Surrogate-model predictions for known or invented materials (not simulated directly).

monoclinic RbNa2SbTe2Se(110) slab (C2/c) by ML-r2SCAN+rVV10 → ionization potential 4.43 eV
orthorhombic Cd3SbO4(AlO3) (Pna21) by ML-r2SCAN meta-GGA → estimated band gap 1.67 eV